formula & functional & remark & estimated Tauc gap energy E$_T$ [eV] \\
\hline
La$_{0.88}$Si$_{0.09}$Hf$_{0.03}$O$_{1.56}$ glass & ML-r2SCAN with HSE06's shift & a learned potential made the glass; this method failed a lab check & 5.07 \\
amorphous Ge37As25Si6Se32 & ML-r2SCAN with HSE06's shift & a learned potential made the glass; this method failed a lab check & 0.76 \\
B$_{0.92}$Y$_{0.08}$O$_{1.5}$ glass & ML-r2SCAN with HSE06's shift & a learned potential made the glass; this method failed a lab check & 7.29 \\
Hf$_{0.61}$In$_{0.2}$Zn$_{0.1}$Si$_{0.09}$O$_{1.8}$ glass & ML-r2SCAN with HSE06's shift & a learned potential made the glass; this method failed a lab check & 4.52 \\
As$_8$Ge$_{27}$Te$_{65}$ glass & ML-r2SCAN with HSE06's shift & a learned potential made the glass; this method failed a lab check & 0.57 \\
As$_8$Se$_{67}$Si$_{25}$ glass & ML-r2SCAN with HSE06's shift & a learned potential made the glass; this method failed a lab check & 2.23 \\
amorphous As20P19Te33Se28 & ML-r2SCAN with HSE06's shift & a learned potential made the glass; this method failed a lab check & 0.92 \\
Hf$_{0.58}$Si$_{0.32}$Ti$_{0.1}$O$_2$ glass & ML-r2SCAN with HSE06's shift & a learned potential made the glass; this method failed a lab check & 4.46 \\
Hf$_{0.76}$Pb$_{0.15}$Sr$_{0.09}$O$_{1.76}$ glass & ML-r2SCAN with HSE06's shift & a learned potential made the glass; this method failed a lab check & 4.22 \\
Ta$_{0.43}$Si$_{0.39}$Ge$_{0.18}$O$_{2.215}$ glass & ML-r2SCAN with HSE06's shift & a learned potential made the glass; this method failed a lab check & 5.16 \\
amorphous Si77Pt10Li8Hf5 oxide & ML-r2SCAN with HSE06's shift & a learned potential made the glass; this method failed a lab check & 5.24 \\
Si$_{0.6}$Al$_{0.29}$B$_{0.11}$O$_{1.8}$ glass & ML-r2SCAN with HSE06's shift & a learned potential made the glass; this method failed a lab check & 6.83 \\
As$_{18}$Ge$_3$Te$_{79}$ glass & ML-r2SCAN with HSE06's shift & a learned potential made the glass; this method failed a lab check & 0.60 \\
La$_{38}$Se$_{29}$Sn$_{33}$ glass & ML-r2SCAN with HSE06's shift & a learned potential made the glass; this method failed a lab check & 1.55 \\
amorphous Pb52Y48 oxide & ML-r2SCAN with HSE06's shift & a learned potential made the glass; this method failed a lab check & 2.75 \\
amorphous Pb71W11Sn10Mg8 oxide & ML-r2SCAN with HSE06's shift & a learned potential made the glass; this method failed a lab check & 2.94 \\
Ge$_{41}$S$_9$Se$_{50}$ glass & ML-r2SCAN with HSE06's shift & a learned potential made the glass; this method failed a lab check & 1.32 \\
Si$_{0.43}$P$_{0.42}$Zr$_{0.15}$O$_{2.21}$ glass & ML-r2SCAN with HSE06's shift & a learned potential made the glass; this method failed a lab check & 6.01 \\
LaTeBO$_x$N$_y$ glass (La:Te:B = 45:34:21, O:N = 73:27) & ML-r2SCAN with HSE06's shift & a learned potential made the glass; this method failed a lab check & 3.21 \\
Ge$_{0.56}$Zr$_{0.31}$Y$_{0.08}$B$_{0.05}$O$_{1.935}$ glass & ML-r2SCAN with HSE06's shift & a learned potential made the glass; this method failed a lab check & 5.12 \\
AlSrO$_x$N$_y$ glass (Al:Sr = 86:14, O:N = 50:50) & ML-r2SCAN with HSE06's shift & a learned potential made the glass; this method failed a lab check & 3.99 \\
Mg$_{0.78}$Al$_{0.14}$Zr$_{0.08}$O$_{1.15}$ glass & ML-r2SCAN with HSE06's shift & a learned potential made the glass; this method failed a lab check & 4.83 \\
amorphous Ta68Nb25W7 oxide & ML-r2SCAN with HSE06's shift & a learned potential made the glass; this method failed a lab check & 4.29 \\
Ge$_{31}$Sb$_{28}$Se$_{41}$ glass & ML-r2SCAN with HSE06's shift & a learned potential made the glass; this method failed a lab check & 0.60 \\